Please note that all values here are machine-learned estimates of the indicated method's results, not actual calculations or measurements. Some random noise has been added.

The surrogate r²SCAN number for the relaxed separation work (lower of the values for leaving the impurity on the film or on the substrate) of tugarinovite-type molybdenum dioxide (-101) coated with bismuth(0001), with a sheet density of 3.0e14 S atoms per cm² at the boundary (remark: not checked against measurements) is 0.13 J m⁻².
Note that the surrogate r²SCAN relaxed separation work (lower of the values for leaving the impurity on the film or on the substrate) for a film of lead(111) on scheelite-type calcium molybdate (112) with 1.2e15 C atoms per square centimetre at the interface (remark: not checked against measurements) is about 0.1 J m⁻².
The value we adopt for the surrogate r2SCAN+rVV10 relaxed separation work of the aluminum(001)/rock salt-type magnesium oxide (001) interface after the addition of S impurities at 1.0e15 cm⁻² (remark: this method failed a lab check: a work of adhesion's change between two substrates) is 0.3 J m⁻².
Density functional theory with surrogate r2SCAN+rVV10 puts the relaxed work of separation for a layer of osmium(0001) on a substrate of B-type pentoxide-type niobium pentoxide (110) with 9.5e14 N atoms per square centimetre sandwiched between them (remark: this method failed a lab check: a work of adhesion's change between two substrates) at 0.9 J m⁻².
For the copper(111)/titanium dioxide (110) (rutile type) interface after the addition of 3.9 atoms of B per square nanometre (remark: this method failed a lab check: a work of adhesion's change between two substrates), the separation energy per unit area (after relaxation, impurity kept on the side that minimizes the energy) at the surrogate r2SCAN+rVV10 level of theory is 1.39 J m⁻².
Method: surrogate r2SCAN+rVV10; property: separation energy per unit area (after relaxation, impurity kept on the side that minimizes the energy); structure: sodium(110) in contact with Si-terminated FeSi-type cobalt monosilicide (111) across an interface containing 12.8 C atoms per square nanometre (remark: this method has passed no lab check, and failed one on pairs that react); value: 1.9 J m⁻².
The table lists the surrogate r²SCAN work of separation (relaxed separated slabs minus the joined interface, per unit area, with the impurity on its preferred side) for the rhenium(0001)/molybdenum disilicide-type molybdenum disilicide (001) junction incorporating 4.2e14 N atoms per square centimetre (remark: not checked against measurements) as 2.48 J m⁻².
[surrogate r2SCAN+rVV10] The work of separation (relaxed separated slabs minus the joined interface, per unit area, with the impurity on its preferred side) for nickel(111) on rock salt-type zirconium nitride (110) with S at 13.5 atoms per nm² between them (remark: this method has passed no lab check, and failed one on pairs that react) is 2.4 J m⁻².
Estimated relaxed film-substrate work of separation for B-terminated aluminium diboride-type tantalum diboride (0001) covered first with Al at an areal density of 12.1 nm^-2 and then with silver(111) (remark: this method has passed no lab check, and failed one on pairs that react) (surrogate r2SCAN+rVV10): 2.6 J m⁻².
Q: What is the surrogate r2SCAN+rVV10 relaxed interfacial work of separation for the AgMg(110)/CuAl2-type ditungsten boride (101) junction incorporating Mn at a dose of 1.4e15 cm^-2 (remark: this method has passed no lab check, and failed one on pairs that react)? A: about 3.32 J m⁻².
We report the surrogate r2SCAN+rVV10 relaxed adhesion energy (work per area to split the interface, minimized over which surface keeps the impurity) for an overlayer of ruthenium aluminide (110) on zirconia(111) (baddeleyite type) with S at 0.62 monolayer coverage at the buried interface (remark: this method failed a lab check: a work of adhesion's change between two substrates) as 0.3 J m⁻².
According to surrogate r²SCAN, the relaxed adhesion energy (work per area to split the interface, minimized over which surface keeps the impurity) for an interface holding 7.6e14 Zr atoms per square centimetre between titanium(0001) and rhombohedral trifluoride-type aluminum fluoride (01-12) (remark: not checked against measurements) equals about 0.7 J m⁻².
For an interface holding 7.0e14 H atoms per square centimetre between sodium(110) and fluorite-type strontium fluoride (111) (remark: this method failed a lab check: a work of adhesion's change between two substrates), the relaxed separation energy per unit area at the surrogate r2SCAN+rVV10 level of theory is 0.4 J m⁻².
Surrogate r2SCAN+rVV10 relaxed adhesion energy (work per area to split the interface, minimized over which surface keeps the impurity) for a layer of lanthanum(111) on a substrate of Hf-terminated orthorhombic perovskite-type strontium hafnate (010) with Cr at a coverage of 1.50 ML sandwiched between them (remark: this method failed a lab check: a work of adhesion's change between two substrates): 1.4 J m⁻².
Evaluating the work of separation for the sodium(110)/B-terminated aluminium diboride-type titanium diboride (0001) stack with H at a dose of 2.8e14 cm^-2 between the layers (remark: not checked against measurements) with surrogate r²SCAN gives 1.6 J m⁻².
Question: For titanium nitride (001) deposited over 0.57 ML of C on MnP-type platinum silicide (111) (remark: this method has passed no lab check, and failed one on pairs that react), what is the separation energy per unit area (after relaxation, impurity kept on the side that minimizes the energy) in surrogate r2SCAN+rVV10? Answer: 1.0 J m⁻².
